A fitted model's guesses for possibly hypothetical materials (not simulated directly).

compound & space group & case & theory & result \\
\hline
AgNb$_2$Rh$_3$ & P4/mmm & - & ML-r²SCAN & reflectivity for light of wavelength 633 nm 60.6 % \\
CsKO & P2$_1$/c & - & ML-optB86b-vdW & predicted minimum direct band gap 1.74 eV \\
Li8Ga3FeIr4 & Fm-3m & - & ML-r²SCAN & C$_{44}$ 74.7 GPa \\
defect chalcopyrite Al$_2$HgTe$_4$ & - & - & ML-r2SCAN+rVV10 shifted to the HSE06 gap & n(E ⊥ c) at 589 nm 3.33 \\
Ca2BiRuO6 & R-3 & - & ML-r²SCAN & predicted V(∂E$_g$^dir/∂V) 3.01 eV \\
CuF$_6$Zn$_2$ & P4$_2$/mnm & - & ML-r2SCAN+SOC & spin-splitting coefficient α$_{VB}$ 0.0000 eV Å \\
Pb2ZnSe2Br2 & C2/m & at 300 K & ML-r2SCAN+rVV10 & median mean free path of heat-carrying phonons 7.1 nm \\
AgBi$_3$In$_3$Rh$_2$ & P$\bar{6}$2m & - & ML-r²SCAN & volume-specific absorption cross-section σ$_{abs}$/V of a small sphere in H₂O (700–1350 nm) 4.03 μm²/μm³ \\
Be$_3$F$_{12}$Rb$_4$Sr & Im$\bar{3}$m & - & ML-r2SCAN shifted to the HSE06 gap & predicted absorption threshold measured from the band-gap energy 0.300 eV \\
Ca$_2$F$_6$Pb & I4/mmm & - & ML-HSE06 & predicted minimum direct band gap 6.60 eV \\
LuBr2Cl & C2/m & - & ML-r2SCAN+SOC & hole-band spin splitting 0.00 meV \\
SSe$_3$Ta$_3$ & P6$_3$/m & - & ML-r²SCAN & bulk modulus under hydrostatic loading 91 GPa \\
Ga$_3$InO$_{13}$Si$_2$Sr$_3$ & P2$_1$ & - & ML-r²SCAN & frequency of the most intense IR-active phonon 871 1/cm \\
CaSe2O5 & P21/c & - & ML-HSE06 & mass density 3.53 g/cm^3 \\
Co$_{11}$Si$_2$ & P2/c & - & ML-r²SCAN & product of electrical resistivity ρ and carrier mean free path λ 11.4 ×10⁻¹⁶ Ω m² \\
Ag$_8$Ga$_{28}$Mg$_7$Ra & P$\bar{3}$ & - & ML-r²SCAN & C$_{33}$ 103 GPa \\